Crystal  Space group  Case  Theory  Remark  Charge-state transition level (0/-) referenced to the VBM [eV]
K3(CO3)F  R-3c, no. 167  Cl incorporated on the O sublattice  ML-hybrid DFT (HSE06)  further charges may be stable  3.6
Ag2InAlSe4  P21/m, no. 11  In vacancy  ML-r2SCAN with HSE06 band edges  further charges may be stable  0.3
ZnAu2F8  P21/c, no. 14  Li incorporated on the Zn sublattice  ML-DD-RSH-CAM  further charges may be stable  2.4
InTe  R-3m, no. 166  As incorporated on the Te sublattice  ML-hybrid DFT (HSE06)  further charges may be stable  0.0
BeO  P63mc, no. 186  Cu interstitial  ML-hybrid DFT (HSE06)  further charges may be stable  7.1
GdZr4P5S6O24  P21212, no. 18  Mg incorporated on the Gd sublattice  ML-r2SCAN with HSE06 band edges  further charges may be stable  1.2
CuInS2  I-42d, no. 122  Cu vacancy  ML-r2SCAN with HSE06 band edges  further charges may be stable  0.0
MgAlRhO4  Imma, no. 74  Rh antisite on the O site  ML-hybrid DFT (HSE06)  further charges may be stable  2.3
RuO(NO3)2  P4bm, no. 100  native O interstitial  ML-r2SCAN with HSE06 band edges  further charges may be stable  1.7
Re3Cu3As4  R-3  As on Re's site  ML-r2SCAN with HSE06 band edges  further charges may be stable  0.6
Sr2SnS4  Fddd, no. 70  O incorporated on the S sublattice  ML-r2SCAN with HSE06 band edges  further charges may be stable  3.2
Ta8W3Se2S24O11  C2/c  Ta vacancy  ML-hybrid DFT (HSE06)  further charges may be stable  0.8
Cu8GeS6  Pna21, no. 33  Ge antisite on the S site  ML-hybrid DFT (HSE06)  further charges may be stable  0.8
CaSnO3  Pbcn, no. 60  Li incorporated on the Ca sublattice  ML-r2SCAN with HSE06 band edges  further charges may be stable  1.3
HgHf2S4  P-3m1, no. 164  Hg vacancy  ML-r2SCAN with HSE06 band edges  further charges may be stable  0.4
Sc2S3  Fddd, no. 70  Fe incorporated on the Sc sublattice  ML-hybrid DFT (HSE06)  further charges may be stable  0.9
Zn3In2Se6  R3, no. 146  N incorporated on the Se sublattice  ML-r2SCAN+rVV10 with HSE06 band edges  further charges may be stable  0.3
Ba3Al3As5  R-3c, no. 167  O incorporated on the As sublattice  ML-r2SCAN+rVV10 with HSE06 band edges  further charges may be stable  1.6
MgTe2  Pa-3, no. 205  N incorporated on the Te sublattice  ML-r2SCAN+rVV10 with HSE06 band edges  further charges may be stable  0.1
Dy2OS2  P21/c  Fe on Dy's site  ML-r2SCAN with HSE06 band edges  further charges may be stable; 4f levels left out  1.4
Ta2FePtSn2  I-42d  Zn on Sn's site  ML-r2SCAN with HSE06 band edges  further charges may be stable  0.2
ordered Ga0.25Al1.75O3  R-3, no. 148  N incorporated on the O sublattice  ML-r2SCAN with HSE06 band edges  further charges may be stable  2.9
SrSn3(PO4)4  P21  P vacancy  ML-hybrid DFT (HSE06)  further charges may be stable  1.9
ordered Mg0.25Zn0.75S  P-43m, no. 215  S antisite on the Zn site  ML-r2SCAN+rVV10 with HSE06 band edges  further charges may be stable  2.0
Cu2Al2TeSe3  C2, no. 5  H interstitial  ML-r2SCAN with HSE06 band edges  further charges may be stable  0.9
Ba4WTi2O10  Cmce  Ti vacancy  ML-r2SCAN with HSE06 band edges  further charges may be stable  0.6
LaSbO4  P21/c, no. 14  Ge incorporated on the Sb sublattice  ML-r2SCAN with HSE06 band edges  further charges may be stable  1.4
Li2BeBi7Te7Cl11  Pnnm, no. 58  Zn incorporated on the Bi sublattice  ML-hybrid DFT (HSE06)  further charges may be stable  0.3
SrCd2Sb2  Pnma, no. 62  native Sb interstitial  ML-r2SCAN+rVV10 with HSE06 band edges  further charges may be stable  0.2
Pb2BiAsF4  P3m1, no. 156  Rb incorporated on the As sublattice  ML-r2SCAN with HSE06 band edges  further charges may be stable  0.5
K2Zn5As4  Cmcm, no. 63  Zn vacancy  ML-r2SCAN with HSE06 band edges  further charges may be stable  0.0
RaHfO3  Pm-3m  N on O's site  ML-r2SCAN+rVV10 with HSE06 band edges  further charges may be stable  2.0